Estimates, from a fitted model

Reminder to self: ML-estimated C_44 of Os0.64Ru0.36 = 249 GPa.